1. GaN–a-Y0.7La0.3O1.09N0.27 interface: ML-r2SCAN with hybrid band edges (remark: a learned potential made the glass; this method failed a lab check) conduction-band edge of Y0.7La0.3O1.09N0.27 above that of GaN 0.99 eV
2. InxGa1−xAs (x = 0.4375)/Cd0.3125Mg0.6875S0.125Se0.875 heterojunction, coherently strained to (110)-oriented InP: ML-HSE06 + SOC (remark: this method failed a lab check) conduction-band edge of Cd0.3125Mg0.6875S0.125Se0.875 above that of In0.4375Ga0.5625As 0.65 eV
3. Cu2(SO4)3 (space group No. 15): ML-DFT (r2SCAN) shear modulus of elasticity 26.6 GPa
4. TiMoAl4 (space group No. 12): ML-DFT (r2SCAN) plasma energy 2.92 eV
5. GaAs1−xPx (x = 0.0625)/InxAl1−xP (x = 0.375) heterojunction, coherently strained to (001)-oriented GaAs: ML-HSE06 + SOC (remark: this method failed a lab check) conduction-band edge of In0.375Al0.625P above that of GaAs0.9375P0.0625 0.01 eV
6. melt-quenched amorphous Si0.47Ta0.4Sc0.13Ox: ML-DFT (r2SCAN) (remark: a learned potential made the glass) energy of formation -3.01 eV per atom
7. P63/mmc Ti2AlN(0001) on I4/mmm Ba2ZrS4(001): ML-r2SCAN+rVV10 (remark: this method failed a lab check) interfacial work of separation 1.90 J m⁻²
8. GeIr2O7 (space group No. 14): ML-hybrid DFT (HSE06) estimated electronic band gap 0.27 eV
9. Ba10Sr3N18F25 (space group No. 132): ML-DFT (r2SCAN) estimated electronic band gap 0.00 eV
10. V2Ni11SbPd6Rh (space group P4/nmm): ML-DFT (r2SCAN) estimated electronic band gap 0.00 eV
11. Ho2Mg2PbSe3S4 (space group No. 1): ML-r2SCAN+rVV10 shear modulus of elasticity 29.6 GPa
12. ZrInNiGe5Rh4 (space group Pm): ML-DFT (r2SCAN) plasma energy 3.33 eV
13. Y3Ga4Al7 (space group No. 12): ML-r2SCAN+rVV10 K_0 85 GPa
14. BaGa deposited on a-Al2O3: ML-DFT (r2SCAN) (remark: a learned potential made the glass; this method failed a lab check) effective work function 3.24 eV
15. bilayer LaAgAs2Se6: ML-r2SCAN+rVV10 (remark: this method failed a lab check) work of adhesion 0.294 J m⁻²
16. Ti3Ir3Si8 (space group No. 216): ML-DFT (r2SCAN) plasma energy 1.76 eV